K3La3PuO8 (space group R-3m, rhombohedral) by ML-r²SCAN shifted to the HSE06 gap -> ordinary-ray index of refraction at a wavelength of 589 nm 1.86
TiCoNiFe (space group Pmmm, orthorhombic), (111) face by ML-DFT-r2SCAN -> scalar surface stress ½ Tr f (positive if tensile) 1.98 N/m